Estimates, from a fitted model

For each compound: ML-estimated band gap [eV]; ML-estimated shear modulus [GPa]
K2Dy2Zr3O10, 5.0 73
BaK2SnS4, 3.3 12.9
In0.25Sm0.75Ga2Sb3, 0.25 29.2
Na0.5Si0.5Sn0.5Pb1.75S4, 1.9 16.3
Rb3Tb0.3Pr0.7Br6, 5.0 6.5
Cu3AsO4, 1.3 25.7
BaLaBS3.5Se0.5, 3.1 23.0
Tl1.5Rb0.5SnAs2S6 (P-3), 1.8 12.9
MnGe7N10, 2.8 85
MgRu2MoO7, 1.0 52
SrCa2N2, 2.4 34.9
Sr1.4Mg0.6AgAlSe4, 2.5 21.4
Sr2PrAsO6 (R-3, no. 148), 4.3 64
InSiAgSe4, 2.2 17.3
Ba3Si4Ag6S14, 2.5 18.5
Ca2SbGaO6, 4.4 90
Ti2NaIn3Te7Se2, 0.59 12.2
Ga2Ag2GeSnS7, 2.5 18.9
EuSiTl2S4, 2.0 13.8
Hg7.425Cd0.075Sb4Cl6, 1.6 10.1
BaSbO2I, 3.3 17.4
Fe3B2AsO10, 2.5 59
K2Ag0.06Cu0.94Cl4, 1.8 7.3
Mn0.8Cd0.2I2, 3.7 8.9